Estimated by a model fitted to DFT

β-Si3N4, nearest-neighbour configuration of the Sn-on-Si substitution and Sn on the Si sublattice / surrogate HSE06 (remark: shallow levels aren't counted) / transition level above valence band (-2/-4) 4.98 eV
InP in F-43m, interstitially diffusing Cr carrying total charge +3, zinc-blende / ML-estimated r2SCAN / activation energy for migration 1.47 eV
wurtzite GaN in P63mc, complex of substitutional germanium on the gallium sublattice and interstitial lithium / estimated HSE06 / binding energy of the pair in charge state 0 -0.47 eV
HfZrO4 in Pc, Li_Zr substitution next to titanium replacing a hafnium atom, an ordered alloy / surrogate HSE06 / E_B (neutral) 0.35 eV
wurtzite AlN in P63mc, vacancy left by a missing N atom and the As-on-N substitution on neighbouring sites / ML-estimated HSE06 (remark: shallow levels aren't counted) / ε(+1/0) above the valence band maximum 3.91 eV
InGaZnO4 in P2/m, extra, interstitial Zn atom beside a Fe_Zn substitution, an ordered alloy / ML-predicted HSE06 (remark: shallow levels aren't counted) / transition level below conduction band (+3/+2) 2.02 eV
Ge-I, complex of a vanadium interstitial defect and a nickel interstitial defect / estimated HSE06 hybrid DFT (remark: shallow levels aren't counted) / (+2/+1) charge transition level above the VBM 0.14 eV
SiC in P63mc, vacancy-mediated Ca diffusion, 4H, on Si's site, paired with a vacancy of Si, charge +2 / surrogate r2SCAN / activation energy for migration 4.6 eV
C in Fd-3m, Fe atom at an interstitial site beside Sn substituting for C / ML-HSE06 / binding energy of the complex formed via Sn_C(0) + Fe_i(0) → Sn_C–Fe_i(0) 0.44 eV
diamond cubic Si in Fd-3m, nearest-neighbour configuration of a vacancy left by a missing Si atom and a single Ni interstitial / surrogate HSE06 (remark: shallow levels aren't counted) / transition level above valence band (0/-1) 0.57 eV
cubic Sc2O3, Zr_Sc substitution next to a carbon interstitial / ML-estimated HSE06 / binding energy (positive if they attract) (between neutral defects) 1.98 eV
bixbyite Y2O3, Se on O's site next to interstitial Co / ML-predicted HSE06 / pair binding energy (Se_O(0) + Co_i(+2) → Se_O–Co_i(+2)) 0.35 eV
monoclinic ZrO2 in P21/c, Nb_Zr-N_i pair / ML-HSE06 / binding energy at E_F = the host's own trapped hole's level 0.03 eV
α-Al2O3, complex of P in place of one Al atom and an O_i interstitial / ML-estimated HSE06 (remark: shallow levels aren't counted) / +2/0 level, VBM-referenced 2.93 eV
Cu2O in Pn-3m, interstitial nickel diffusion, cuprite, charge +2 / ML-predicted r2SCAN / diffusion barrier 0.72 eV
CdTe, La interstitial with charge +1, zinc-blende / ML-estimated r2SCAN / diffusion barrier 1.07 eV
monoclinic HfO2, N_i-N_i pair / ML-predicted HSE06 (remark: shallow levels aren't counted) / E(+4/+2) − E_VBM 1.18 eV
bixbyite In2O3 in Ia-3, vacancy left by a missing O atom and a single W atom replacing In side by side / ML-estimated HSE06 (remark: shallow levels aren't counted) / ε(+3/+2) − E_V 2.29 eV
A-type La2O3, Si substituting for La paired with Mn substituting for La at nearest-neighbour distance / ML-HSE06 (remark: shallow levels aren't counted) / +1/0 ionization level above the VBM 2.47 eV
HfSiO4 in I41/amd, nearest-neighbour pair of the Nb-on-Hf substitution and one La atom in place of a host Hf atom / surrogate HSE06 / energy released by the reaction La_Hf(0) + Nb_Hf(+1) → La_Hf–Nb_Hf(+1) 0.16 eV
ZnS in F-43m, tungsten migration by the interstitial mechanism, zinc-blende, charge +1 / ML-r2SCAN / hopping barrier for long-range diffusion 1.04 eV
rhombohedral LaAlO3, I_O-V_La pair / ML-estimated HSE06 (remark: shallow levels aren't counted) / ε(+3/+2) above the valence band maximum 0.3 eV
ZnTe in F-43m, substitutional Sn on the Zn site immediately neighbouring a single Ca atom replacing Zn / ML-estimated HSE06 (remark: shallow levels aren't counted) / ε(+2/0) − E_V 0.97 eV
fluorite CaF2, -1 state of N on the F site paired with a F vacancy / ML-HSE06 / energy barrier for diffusion (excluding formation) 1.42 eV